Estimates for ideal, clean interfaces

Compound & Functional & Remark & Work of separation [J/m²] \\
\hline
film of BaMoO$_{3}$ (110) on LiF (100) & ML-predicted r²SCAN+rVV10 & this method failed a lab check: work of separation & 0.4 \\
P63/mcm Nb5N6(10-10) on Ibam Ba2ZnBi2(010) & ML-predicted r²SCAN+rVV10 & this method failed a lab check: work of separation & 1.7 \\
film of Ir$_{3}$Si (001) on Si (100) & ML-predicted r²SCAN+rVV10 & this method failed a lab check: work of separation & 5 \\
P-6m2 MoP(10-11) on Pnma Pt2Ge3(100) & ML-predicted r²SCAN+rVV10 & - & 2.9 \\
film of LaGa$_{2}$ (0001) on Ni$_{2}$In$_{3}$ (0001) & ML-predicted r²SCAN+rVV10 & - & 2.6 \\
Cu(001) on Ti-ended Ti2AlC(0001) (211 MAX structure) & ML-predicted r²SCAN+rVV10 & this method has passed no lab check, and failed one on pairs that react & 4.4 \\
film of bcc W (110) on InTaO$_{4}$ (110) & ML-predicted r²SCAN+rVV10 & this method failed a lab check: work of separation & 1.9 \\
film of MnSb (10$\bar{1}$1) on La$_{2}$O$_{2}$S (0001) & ML-predicted r²SCAN+rVV10 & this method failed a lab check: work of separation & 1.1 \\
film of ZrSiSe (001) on YSe (100) & ML-predicted r²SCAN+rVV10 & - & 1 \\
Mo (110)/RuB$_{2}$ (210) interface & ML-predicted r²SCAN+rVV10 & this method has passed no lab check, and failed one on pairs that react & 4.6 \\
film of YB$_{6}$ (111) on Na (110) & ML-predicted r²SCAN+rVV10 & - & 0.8 \\
P63/mcm Hf5Al3N(0001) on P63/mmc Pt2B(0001) & ML-predicted r²SCAN+rVV10 & - & 4.8 \\